To the reader: each result here is what a machine-learned model estimates the named functional would give, not a calculation or measurement. Some random noise has been added.

The ML-predicted r2SCAN+rVV10 number for the relaxed separation energy per unit area of Pt(111) in contact with corundum-type In2O3(11-20) across an interface containing Ti at a coverage of 3/4 ML (remark: this method failed a lab check: a work of adhesion's change between two substrates) is about 4.5 J/m².
ML-predicted r2SCAN puts the work of separation (relaxed separated slabs minus the joined interface, per unit area, with the impurity on its preferred side) for the Bi(0001)-on-Mo-ended MoB2(0001) (rhombohedral MoB2 structure) interface carrying an amount of F equivalent to 1 ML (remark: not checked against measurements) at 0.6 J/m2.
At the ML-predicted r2SCAN+rVV10 level, the work of separation (relaxed, with the impurity staying on whichever surface gives the lower energy) for the RuAl(110)-on-Re-ended ReB2(0001) (rhenium diboride structure) interface carrying 0.69 ML of Mg (remark: this method has passed no lab check, and failed one on pairs that react) is 3.0 J/m².
ML-predicted r2SCAN | the Ir(111)/Fe2P-type Pd2Si(0001) junction incorporating 1/2 ML of Si (remark: not checked against measurements) | interfacial work of separation (both surfaces relaxed, impurity retained by the one that binds it more strongly) | 2.59 J/m²
In ML-predicted r2SCAN, the relaxed work of separation (impurity left on the energetically preferred surface) associated with the Li(110)/Mo2C(111) (ζ-Fe2N structure) interface with C at a coverage of 0.58 ML (remark: not checked against measurements) is 2.5 J/m2.
The predicted separation energy per unit area (after relaxation, impurity kept on the side that minimizes the energy) for a film of Au(001) on Ta2B(101) (CuAl2 structure) with Cl at an areal density of 13.0 nm^-2 at the interface (remark: not checked against measurements), using ML-predicted r2SCAN, is about 0.6 J/m2.
For corundum-type Ga2O3(0001) coated with Ni(111), with F at 9.3 atoms per nm² at the boundary (remark: this method failed a lab check: a work of adhesion's change between two substrates), the film-substrate work of separation (including relaxation, with the impurity remaining on the surface where it is more stable) at the ML-predicted r2SCAN+rVV10 level of theory is 0.7 J/m².
Here the work of separation after relaxation for the Sb(0001)/Ta2Si(101) (CuAl2 structure) boundary decorated with S at a coverage of 1.33 ML (remark: this method has passed no lab check, and failed one on pairs that react) is given by ML-predicted r2SCAN+rVV10 as 0.4 J/m2.
The ML-predicted r2SCAN+rVV10 number for the relaxed work of separation of Os(0001) on PbF2(110) (fluorite structure) with 1/3 ML of Cl where the two meet (remark: this method failed a lab check: a work of adhesion's change between two substrates) is about 0.33 J/m2.
According to ML-predicted r2SCAN, the relaxed separation energy per unit area for a film of TiN(001) on N-ended tungsten carbide-type TaN(10-12) with H at a dose of 8.2e14 cm^-2 at the interface (remark: not checked against measurements) equals 0.71 J/m2.
According to ML-predicted r2SCAN+rVV10, the work of separation (relaxed separated slabs minus the joined interface, per unit area, with the impurity on its preferred side) for the Sn(100)-on-spinel-type ZnAl2O4(001) interface carrying a sheet density of 9.2e14 B atoms per cm² (remark: this method failed a lab check: a work of adhesion's change between two substrates) equals about 1.29 J/m².
Next is a film of Sn(100) on CuAl2-type Ni2B(101) with an amount of S equivalent to 1/2 ML at the interface (remark: this method has passed no lab check, and failed one on pairs that react), where ML-predicted r2SCAN+rVV10 puts the work of separation at 0.84 J/m2.
